Estimated by a model fitted to DFT

fcc Cu(100) on cubic TbNiSb(110) by ML-predicted r²SCAN+rVV10 (remark: this method failed a lab check: work of separation) => work per unit area to separate the interface into two free surfaces 2.37 J m⁻²
P4/mmm K2PtCl4(111) on P63mc AlN(10-10) by ML-predicted r²SCAN+rVV10 => work per unit area to separate the interface into two free surfaces 0.67 J m⁻²
hexagonal Co(10-10) on trigonal Ta2C(01-11) by ML-predicted r²SCAN+rVV10 => work per unit area to separate the interface into two free surfaces 4.02 J m⁻²
Fm-3m Co2FeAl(111) on P63mc CdS(10-10) by ML-predicted r²SCAN+rVV10 (remark: this method failed a lab check: work of separation) => work per unit area to separate the interface into two free surfaces 1.92 J m⁻²
Pm-3n Nb3Au(100) on P63mc AlN(10-10) by ML-predicted r²SCAN+rVV10 (remark: this method failed a lab check: work of separation) => work per unit area to separate the interface into two free surfaces 3.27 J m⁻²
rhombohedral B13C2(0001) on hexagonal Tc(10-11) by ML-predicted r²SCAN+rVV10 => work per unit area to separate the interface into two free surfaces 5.14 J m⁻²
fcc Cu(111) on cubic HfN(100) by ML-predicted r²SCAN+rVV10 => work per unit area to separate the interface into two free surfaces 2.55 J m⁻²
cubic Co2MnSi(111) on rhombohedral NiS(02-21) by ML-predicted r²SCAN+rVV10 => work per unit area to separate the interface into two free surfaces 3.3 J m⁻²